According to ML-r2SCAN, amorphous S96Mg4 oxide (remark: a learned potential made the glass) has an εs of 5.9.
At the ML-r2SCAN level, Cs₂TaSe₄(101̄0) surface (P3c1) shows an ionization potential (IP) of 4.2 eV.